Machine-learning estimates for materials that may not exist (not first-principles results).

Pu6TlY2S14 in P1 was studied in ML-DFT-HSE06, where its predicted band gap equals 0.3 eV.